Estimates, from a fitted model

For each compound: ML-estimated thermal conductivity [W/(m K)]; ML-estimated polycrystalline bulk modulus [GPa]
lutetium calcium oxide (Lu2Ca2O5) | 2.47 124
tin gallium sulfide (SnGaS3) | 1.49 32.5
Rb3Te0.16HSe1.84O8 (C2) | 0.98 23.0
niobium tantalum bromide (Nb0.05Ta2.95Br7) | 1.38 22.8
zirconium gold antimonide (ZrAuSb) | 7.8 110
scandium gallium oxide (ScGaO3) | 11.5 197
SbPt3OF13 | 1.36 27.0
Sr-Mg-Pd compound SrMg2Pd2 | 54 58
zirconium yttrium oxide (Zr0.86Y0.14O1.926) | 2.25 179
zirconium copper selenide (ZrCu3Se4) | 3.13 44.2
Sr7Mg3Be2Sb2P6 | 1.72 48.2
LiMn1.81Fe0.19O4 (Fd-3m) | 3.85 128
cerium gallium silver selenide (CeGa4AgSe8) (Fddd, #70) | 0.90 42.8
ScGeTe3 | 1.54 32.0
Ba1.008Mg0.925Li0.059Fe0.005Mn0.003C2O6 | 3.06 68
calcium erbium aluminum oxide (Ca4ErAl3O10) (Cm, #8) | 2.09 124